crystal  space group  theory  result
Si4O7Te  Cm, No. 8  ML-DFT-r2SCAN  hole Frohlich coupling 4.8
Sc2CuGe  Amm2, No. 38  ML-DFT-r2SCAN  unscreened plasma energy of free electrons 2.85 eV
Ta4GeC2P  P-6m2, No. 187  ML-DFT-r2SCAN  interband ε2 (3 eV) 15.1
Nb9Zn2SnMo39  Cmmm, No. 65  ML-DFT-r2SCAN  elastic constant (C11) 411 GPa
Cr3IrTe8  R-3m, No. 166  ML-r2SCAN+rVV10  resistivity times mean free path 25.2 ×10⁻¹⁶ Ω m²
Sr4Sn3Ge3O16  Pmma, No. 51  ML-r2SCAN + spin-orbit coupling  conduction spin splitting 0.0 meV
Ti2FeSn2  Immm  ML-DFT-r2SCAN  Curie Weiss temperature 347 K
Ca6AuZn5  Cmmm, No. 65  ML-DFT-r2SCAN  cohesive energy 2.26 eV/atom
BaLaAgTe2O  Cmcm, No. 63  ML-r2SCAN+rVV10  elastic constant (C66) 31.9 GPa
SrTiPt(103) surface  P4/nmm, No. 129  ML-DFT-r2SCAN  tensile surface stress averaged over directions 0.67 N/m
Hf5Mg3  P4/mmm, No. 123  ML-DFT-r2SCAN  Poisson ratio 0.272
Ba2CuAsP  Cmc21, No. 36  ML-r2SCAN+rVV10  density 5.19 g/cm³